Ga0.8125In0.1875Sb/In0.3125Al0.6875As0.6875Sb0.3125 heterojunction, (001) orientation, at the in-plane lattice constant of InP0.75Sb0.25 by ML-HSE06+SOC (remark: this method failed a lab check) => CBM of the second layer relative to the first layer 0.10 eV
In0.1875Al0.125Ga0.6875As0.1875P0.8125/InAs heterojunction, (001) orientation, at the in-plane lattice constant of GaAs by ML-HSE06+SOC (remark: this method failed a lab check) => CBM of the second layer relative to the first layer -0.86 eV
Hg0.1875Mg0.8125S0.75Te0.25/Al0.125In0.875As heterojunction, (001) orientation, at the in-plane lattice constant of GaSb by ML-HSE06+SOC (remark: this method failed a lab check) => CBM of the second layer relative to the first layer -0.67 eV
In0.1875Ga0.8125As0.625Sb0.375/InP0.3125As0.6875 heterojunction, (001) orientation, at the in-plane lattice constant of InP by ML-HSE06+SOC (remark: this method failed a lab check) => CBM of the second layer relative to the first layer -0.30 eV
Al0.1875Ga0.8125As/Si0.21875Ge0.78125 on Si(110) by ML-HSE06+SOC (remark: this method failed a lab check) => CBM of the second layer relative to the first layer -0.19 eV
AlAs0.125P0.375Sb0.5/MgS heterojunction, (110) orientation, at the in-plane lattice constant of InP by ML-HSE06+SOC (remark: this method failed a lab check) => CBM of the second layer relative to the first layer 0.05 eV
AlSb0.5As0.5/Ga0.5In0.5As heterojunction, (001) orientation, at the in-plane lattice constant of GaAs by ML-HSE06+SOC (remark: this method failed a lab check) => CBM of the second layer relative to the first layer -0.40 eV
InSb0.25As0.75/Al0.625Ga0.375As0.4375Sb0.5625 heterojunction, (001) orientation, at the in-plane lattice constant of InAs by ML-HSE06+SOC (remark: this method failed a lab check) => CBM of the second layer relative to the first layer 1.07 eV
In0.0625Al0.9375As0.4375P0.5625/Al0.125In0.875P heterojunction, (001) orientation, at the in-plane lattice constant of In0.375Al0.625As by ML-HSE06+SOC (remark: this method failed a lab check) => CBM of the second layer relative to the first layer 0.05 eV
Ge0.9375Si0.0625/Si0.78125Ge0.1875Sn0.03125 heterojunction, (001) orientation, at the in-plane lattice constant of Ge by ML-HSE06+SOC (remark: this method failed a lab check) => CBM of the second layer relative to the first layer -0.57 eV
GaAs/GaAs0.25P0.625Sb0.125 heterojunction, (001) orientation, at the in-plane lattice constant of AlAs by ML-HSE06+SOC (remark: this method failed a lab check) => CBM of the second layer relative to the first layer 0.26 eV
Al0.8125In0.1875P/In0.3125Al0.125Ga0.5625As0.625P0.375 heterojunction, (001) orientation, at the in-plane lattice constant of In0.0625Ga0.9375As by ML-HSE06+SOC (remark: this method failed a lab check) => CBM of the second layer relative to the first layer 0.17 eV
In0.0625Al0.25Ga0.6875As/In0.9375Al0.0625As0.5P0.5 heterojunction, (001) orientation, at the in-plane lattice constant of InP by ML-HSE06+SOC (remark: this method failed a lab check) => CBM of the second layer relative to the first layer -0.25 eV
In0.1875Al0.6875Ga0.125N/Ga0.8125In0.1875N heterojunction, (0001) orientation, at the in-plane lattice constant of GaN by ML-HSE06+SOC (remark: this method failed a lab check) => CBM of the second layer relative to the first layer -0.75 eV
AlP0.625As0.375/Ga0.75In0.25Sb heterojunction, (001) orientation, at the in-plane lattice constant of GaAs by ML-HSE06+SOC (remark: this method failed a lab check) => CBM of the second layer relative to the first layer 0.20 eV
AlP0.125As0.875/Al0.25In0.75As heterojunction, (001) orientation, at the in-plane lattice constant of InP by ML-HSE06+SOC (remark: this method failed a lab check) => CBM of the second layer relative to the first layer -0.37 eV
AlAs/GaP0.375As0.625 heterojunction, (110) orientation, at the in-plane lattice constant of Ge by ML-HSE06+SOC (remark: this method failed a lab check) => CBM of the second layer relative to the first layer 0.05 eV
In0.25Ga0.75As0.75Sb0.25/Al0.1875In0.8125As heterojunction, (001) orientation, at the in-plane lattice constant of InP by ML-HSE06+SOC (remark: this method failed a lab check) => CBM of the second layer relative to the first layer -0.07 eV
In0.1875Ga0.8125As0.75P0.25/Ga0.5625Al0.4375As heterojunction, (110) orientation, at the in-plane lattice constant of Ge by ML-HSE06+SOC (remark: this method failed a lab check) => CBM of the second layer relative to the first layer 0.39 eV
Al0.875In0.125N/GaN heterojunction, (0001) orientation, at the in-plane lattice constant of Al0.375Ga0.625N by ML-HSE06+SOC (remark: this method failed a lab check) => CBM of the second layer relative to the first layer -0.62 eV
Hg0.375Cd0.625S/Hg0.0625Cd0.375Mg0.5625S on InP(001) by ML-HSE06+SOC (remark: this method failed a lab check) => CBM of the second layer relative to the first layer 1.04 eV
Ga0.5In0.5As/Zn0.5625Cd0.4375S0.3125Se0.6875 heterojunction, (001) orientation, at the in-plane lattice constant of InP by ML-HSE06+SOC (remark: this method failed a lab check) => CBM of the second layer relative to the first layer 0.30 eV
In0.25Al0.5Ga0.25N/Al0.8125In0.1875N heterojunction, (10−10) orientation, at the in-plane lattice constant of Al0.5Ga0.5N by ML-HSE06+SOC (remark: this method failed a lab check) => CBM of the second layer relative to the first layer 0.41 eV
InP/Ga0.5In0.5P heterojunction, (001) orientation, at the in-plane lattice constant of InAs0.4375P0.5625 by ML-HSE06+SOC (remark: this method failed a lab check) => CBM of the second layer relative to the first layer 0.13 eV
Ga0.625In0.375As/Al0.875In0.125As heterojunction, (001) orientation, at the in-plane lattice constant of Al0.375Ga0.625Sb by ML-HSE06+SOC (remark: this method failed a lab check) => CBM of the second layer relative to the first layer 0.79 eV
In0.625Al0.25Ga0.125As/InSb0.3125P0.6875 heterojunction, (001) orientation, at the in-plane lattice constant of GaAs0.375Sb0.625 by ML-HSE06+SOC (remark: this method failed a lab check) => CBM of the second layer relative to the first layer 0.05 eV
Al0.1875Ga0.8125As0.8125P0.1875/Mg0.9375Zn0.0625S heterojunction, (001) orientation, at the in-plane lattice constant of Si0.125Ge0.875 by ML-HSE06+SOC (remark: this method failed a lab check) => CBM of the second layer relative to the first layer 0.21 eV
Al0.1875In0.8125As/Mg0.4375Zn0.5625S heterojunction, (001) orientation, at the in-plane lattice constant of GaSb by ML-HSE06+SOC (remark: this method failed a lab check) => CBM of the second layer relative to the first layer 0.72 eV
Al0.5In0.5As/MgTe0.375S0.625 heterojunction, (001) orientation, at the in-plane lattice constant of CdS0.125Se0.875 by ML-HSE06+SOC (remark: this method failed a lab check) => CBM of the second layer relative to the first layer 0.78 eV
In0.125Ga0.875As0.8125P0.1875/MgS0.625Se0.375 on GaAs(001) by ML-HSE06+SOC (remark: this method failed a lab check) => CBM of the second layer relative to the first layer 0.51 eV
Ga0.75In0.25As/Al0.0625In0.9375P heterojunction, (001) orientation, at the in-plane lattice constant of GaAs by ML-HSE06+SOC (remark: this method failed a lab check) => CBM of the second layer relative to the first layer 0.18 eV
Ge0.4375Si0.5625/Mg0.75Hg0.25S heterojunction, (001) orientation, at the in-plane lattice constant of GaAs by ML-HSE06+SOC (remark: this method failed a lab check) => CBM of the second layer relative to the first layer -0.03 eV